Formula & Space group & System & Theory & Remark & Result \\
\hline
NaBe4N3 & R-3m & (0001) surface & ML-r2SCAN+rVV10 & - & surface energy 1.24 J/m² \\
MgPt$_{2}$Ag & P4/mmm & - & ML-DFT (r2SCAN) & - & plasma frequency 6.63 eV \\
Mg$_{2}$Cu/GaN(10-10) & - & - & ML-r2SCAN with HSE06 band edges & this method failed a lab check & electron barrier 1.31 eV \\
In0.625Al0.375As/In0.25Al0.75As on GaSb(001) & - & - & ML-HSE06 + SOC & this method failed a lab check & electron barrier from the first layer into the second 0.45 eV \\
Cu host with Ge solute at T = 800 K & - & - & ML-DFT (r2SCAN) & - & free energy of segregation to grain boundaries -0.38 eV \\
crystalline HfAlC$_{2}$ on top of Al$_{2}$O$_{3}$, with 4.5 O/nm² at the interface & - & - & ML-DFT (r2SCAN) & a learned potential made the glass & unrelaxed work of separation 2.61 J/m² \\
Cs2NdCl5 & Pnma, no. 62 & chlorine vacancy hopping, ion charge: -1, path: the easiest & ML-r2SCAN+rVV10 on a learned potential's paths & - & migration barrier 0.42 eV \\
LuZn on top of HfO$_{2}$ & - & - & ML-DFT (r2SCAN) & a learned potential made the glass & unrelaxed work of separation 3.46 J/m² \\